Cr(110) on a γ-LiAlO2-structured LiAlO2(100) substrate
functional: ML-r2SCAN+rVV10
remark: this method failed a lab check
work of separation: 0.86 J/m²

Ni(111) on a K-terminated cubic perovskite-structured KMgF3(001) substrate
functional: ML-r2SCAN+rVV10
remark: this method failed a lab check
work of separation: 0.34 J/m²

NiAl(110) on a rutile-structured SnO2(110) substrate
functional: ML-r2SCAN+rVV10
remark: this method failed a lab check
work of separation: 1.79 J/m²

Ta(110) on Pt2Si(100) (ThH2 structure)
functional: ML-r2SCAN+rVV10
remark: this method failed a lab check
work of separation: 4.44 J/m²

Cd(0001) on an orthorhombic perovskite-structured NaTaO3(120) substrate
functional: ML-r2SCAN+rVV10
remark: this method failed a lab check
work of separation: 0.35 J/m²

Re(0001) on a rock salt-structured KCl(001) substrate
functional: ML-r2SCAN+rVV10
remark: this method failed a lab check
work of separation: 0.43 J/m²

K(110) on a X1 oxyorthosilicate-structured La2SiO5(100) substrate
functional: ML-r2SCAN+rVV10
remark: this method failed a lab check
work of separation: 0.53 J/m²

Ru(0001) on a Mo-terminated rhombohedral MoB2-structured MoB2(0001) substrate
functional: ML-r2SCAN+rVV10
remark: this method failed a lab check
work of separation: 5.71 J/m²

Ba(110) on a TiSi2(111) (C49 type) substrate
functional: ML-r2SCAN+rVV10
remark: this method failed a lab check
work of separation: 1.77 J/m²

Cd(0001) on an aluminium diboride-structured ScB2(10−11) substrate
functional: ML-r2SCAN+rVV10
remark: this method failed a lab check
work of separation: 1.64 J/m²

Be(0001) on a ZrO2(101) (tetragonal zirconia type) substrate
functional: ML-r2SCAN+rVV10
remark: this method failed a lab check
work of separation: 1.09 J/m²

Os(0001) on a fluorite-structured PbF2(111) substrate
functional: ML-r2SCAN+rVV10
remark: this method failed a lab check
work of separation: 0.90 J/m²

CoAl(110) on a scheelite-structured CaMoO4(112) substrate
functional: ML-r2SCAN+rVV10
remark: this method failed a lab check
work of separation: 0.89 J/m²

Tl(0001) on TiC(110) (rock salt structure)
functional: ML-r2SCAN+rVV10
remark: this method failed a lab check
work of separation: 1.89 J/m²

Ce(111) on LiGaO2(010) (β-NaFeO2 structure)
functional: ML-r2SCAN+rVV10
remark: this method failed a lab check
work of separation: 2.33 J/m²

Cu3Au(111) on a B-terminated aluminium diboride-structured ScB2(11−21) substrate
functional: ML-r2SCAN+rVV10
remark: this method failed a lab check
work of separation: 3.27 J/m²